Surrogate-model predictions for real and hypothetical materials.

When SrCrTiS3 [P21/m, no. 11] is calculated with ML-r2SCAN, the B0 is 61 GPa.
We ran ML-r2SCAN+rVV10 on C18H26Lu2N2O20 [P-1, no. 2] and found that its B0 is 24.6 GPa.
We ran ML-r2SCAN on Be2Cd2HgTe4Se [R3m, no. 160] and found that its B0 is 47.7 GPa.
We ran ML-r2SCAN+U+rVV10 on BiIn11W12O48 [Cmmm] and found that its B0 is 216 GPa.